# A fitted model's guesses for possibly hypothetical materials (not calculations)

When the V–B exchange defect in V2Sc3B3 in Cmcm (charge: 0) is calculated with ML-r2SCAN, the energy required to interchange two atoms on nearby lattice sites is 2.20 eV.

We ran ML-r2SCAN on a pair of Al_Ge and Ge_Al antisite defects in Al2HgGeN4 in I-42m (charge: 0) and found that its energy required to interchange two atoms on nearby lattice sites is 0.33 eV.

We ran ML-r2SCAN+rVV10 on a pair of F_O and O_F antisite defects in LaOF in P4/nmm (charge: 0) and found that its energy required to interchange two atoms on nearby lattice sites is 0.47 eV.

We ran ML-r2SCAN on a pair of Ge_Co and Co_Ge antisite defects in Co7V2Ge7O26 in I-42m (charge: 0) and found that its energy required to interchange two atoms on nearby lattice sites is 1.76 eV.